Values estimated by a neural network for known or invented materials (not simulated directly):

With ML-r2SCAN+rVV10, we obtain for a-HfO₁.₆₉N₀.₂₁ (remark: a learned potential made the glass) a density of 9.68 g/cm³.
Calculations on CdZnTe₂(110) with a MnSi overlayer with ML-DFT-r2SCAN yield an interface energy of 2.17 J/m².
With ML-RPBE, we obtain for the (10-11) surface of NbSi2 (space group P6222) an adsorption energy of CH3 by RPBE of 0.53 eV.
With ML-r2SCAN+rVV10 with HSE06 band edges, we obtain for a Co₂B(110)/WSe₂(0001) stack (remark: this method failed a lab check) an electron barrier of 0.56 eV.
Calculations on a dilute V solute in Au (space group Fm-3m) with ML-DFT-r2SCAN yield a heat of solution from its element of -0.27 eV.
Calculations on C₇H₁₀F₆O₃ (space group No. 63) with ML-r2SCAN+rVV10 yield an electron effective mass of 3.0 electron masses.
Calculations on Sc₃N₂ (space group No. 164) with ML-DFT-HSE06 yield an estimated band gap of 0.00 eV.
Calculations on the Rh(001)/TiSi-terminated Ti₅Si₃(101̄1) interface with ML-r2SCAN+rVV10 (remark: this method failed a lab check) yield a work of separation of 5.32 J/m².